Ta (110)/Si-terminated La2SiO5 (010) (X1 oxyorthosilicate structure) by ML-r²SCAN+rVV10 with HSE06 band edges => Schottky barrier Φ_n 1.71 eV
Zr (0001)/Si3N4 (10−10) (β-silicon nitride structure) by ML-r²SCAN+rVV10 with HSE06 band edges => Schottky barrier Φ_n 2.95 eV